Surrogate-model predictions

When Ac(100) grown on WSe<sub>2</sub>(0001) is calculated with ML-r2SCAN+rVV10 (remark: this method failed a lab check: work of separation), the work per unit area to separate the interface into two free surfaces is 0.99 J/m^2.
We ran ML-r2SCAN+rVV10 on Sc<sub>2</sub>C(0001) grown on TiRu(111) and found that its work per unit area to separate the interface into two free surfaces is 3.54 J/m^2.
When Cr(100) grown on LaSb(100) is calculated with ML-r2SCAN+rVV10, the work per unit area to separate the interface into two free surfaces is 1.46 J/m^2.
We ran ML-r2SCAN+rVV10 on ScGe<sub>2</sub>(010) grown on LaZn<sub>5</sub>(10-10) and found that its work per unit area to separate the interface into two free surfaces is 2.75 J/m^2.
When InAs(110) grown on NaMgF<sub>3</sub>(001) is calculated with ML-r2SCAN+rVV10, the work per unit area to separate the interface into two free surfaces is 0.35 J/m^2.
We ran ML-r2SCAN+rVV10 on ScPt<sub>3</sub>(100) grown on Ir<sub>2</sub>Si(100) and found that its work per unit area to separate the interface into two free surfaces is 4.41 J/m^2.
We ran ML-r2SCAN+rVV10 on C2/c BiVO4(010) on C2/c LuNbO4(010) and found that its work per unit area to separate the interface into two free surfaces is 1.56 J/m^2.
We ran ML-r2SCAN+rVV10 on P63mc Ru7B3(10-10) on Pm-3n Mo3Si(100) and found that its work per unit area to separate the interface into two free surfaces is 5.49 J/m^2.
When Pnma MoGe2(001) on I4/mmm TiGa3(112) is calculated with ML-r2SCAN+rVV10, the work per unit area to separate the interface into two free surfaces is 2.93 J/m^2.
We ran ML-r2SCAN+rVV10 on Yb(100) grown on ScAl<sub>3</sub>(100) and found that its work per unit area to separate the interface into two free surfaces is 2.05 J/m^2.
We ran ML-r2SCAN+rVV10 on CuAu<sub>3</sub>(111) grown on V<sub>6</sub>C<sub>5</sub>(0001) and found that its work per unit area to separate the interface into two free surfaces is 3.43 J/m^2.
When Cu<sub>2</sub>CdGeSe<sub>4</sub>(001) grown on Mg<sub>2</sub>Ge(111) is calculated with ML-r2SCAN+rVV10, the work per unit area to separate the interface into two free surfaces is 0.93 J/m^2.
When Ti<sub>2</sub>AlN(0001) grown on RbLuO<sub>2</sub>(10-14) is calculated with ML-r2SCAN+rVV10 (remark: this method failed a lab check: work of separation), the work per unit area to separate the interface into two free surfaces is 0.95 J/m^2.
We ran ML-r2SCAN+rVV10 on P6/mmm LaGa2(10-12) on P63/mmc GaS(0001) (remark: this method failed a lab check: work of separation) and found that its work per unit area to separate the interface into two free surfaces is 0.73 J/m^2.
We ran ML-r2SCAN+rVV10 on Cu(110) grown on Sc<sub>3</sub>InN(111) and found that its work per unit area to separate the interface into two free surfaces is 3.03 J/m^2.
We ran ML-r2SCAN+rVV10 on MoSi<sub>2</sub>(001) grown on LiOH(001) (remark: this method failed a lab check: work of separation) and found that its work per unit area to separate the interface into two free surfaces is 0.31 J/m^2.
When PrHg(100) grown on Ba<sub>2</sub>Nb<sub>5</sub>O<sub>9</sub>(001) is calculated with ML-r2SCAN+rVV10, the work per unit area to separate the interface into two free surfaces is 1.94 J/m^2.
We ran ML-r2SCAN+rVV10 on BaAg<sub>5</sub>(10-10) grown on monoclinic Ga<sub>2</sub>O<sub>3</sub>(100) (remark: this method failed a lab check: work of separation) and found that its work per unit area to separate the interface into two free surfaces is 1.22 J/m^2.
We ran ML-r2SCAN+rVV10 on Pr<sub>2</sub>O<sub>2</sub>Te(101) grown on CaSO<sub>4</sub>(001) and found that its work per unit area to separate the interface into two free surfaces is 0.41 J/m^2.
When Pbam Ti9Se2(010) on I4/mcm Mo5Si3(100) is calculated with ML-r2SCAN+rVV10, the work per unit area to separate the interface into two free surfaces is 3.21 J/m^2.
We ran ML-r2SCAN+rVV10 on CuAu(101) grown on Co<sub>2</sub>Si(001) and found that its work per unit area to separate the interface into two free surfaces is 2.83 J/m^2.
We ran ML-r2SCAN+rVV10 on Cmcm ZrGe2(021) on Fm-3m Pd(111) and found that its work per unit area to separate the interface into two free surfaces is 3.35 J/m^2.
When a film of NiAl(110) on PbWO<sub>4</sub>(001) is calculated with ML-r2SCAN+rVV10 (remark: this method failed a lab check: a work of adhesion's change between two substrates), the reversible work per unit area to separate the interface into two free surfaces is 0.72 J/m^2.
When Ti<sub>2</sub>InN(0001) grown on Gd<sub>2</sub>BiO<sub>2</sub>(001) is calculated with ML-r2SCAN+rVV10, the work per unit area to separate the interface into two free surfaces is 3.31 J/m^2.